formula, symmetry, system, method, remark, result
Zn3Cu6Si7Se7S6, C2, -, ML-r2SCAN+rVV10, -, incompressibility 80 GPa
CaTi2Te5, P4/mmm, -, ML-DFT (r2SCAN), -, ΔE_f -0.9 eV/atom
LuB2Ba2, Pbam, -, ML-DFT (r2SCAN), -, shear modulus G 12 GPa
P-3m1 Ba5Ta4O15(0001) on Fm-3m Mg2Sn(111), -, -, ML-r2SCAN+rVV10 with HSE06 band edges, -, barrier height for holes going from Ba5Ta4O15 to Mg2Sn -4.4 eV
AlGaAs (87.5% Al)/SiGe (18.75% Ge) interface on a (001) Si0.6875Ge0.3125 substrate, -, -, ML-HSE06 with spin–orbit coupling, this method failed a lab check, barrier height for holes going from Al0.875Ga0.125As to Si0.8125Ge0.1875 -0.2 eV
MgGa2GeN4, I-42m, (102) surface, ML-DFT (r2SCAN), -, ionization potential (IP) 5.3 eV
SiTaN3, R3c, -, ML-HSE06+D3, -, estimated bandgap 2.7 eV
(0 1 0) CaLaTiO4 surface, Aem2, -, ML-DFT (r2SCAN), -, surface energy γ 1.1 J/m²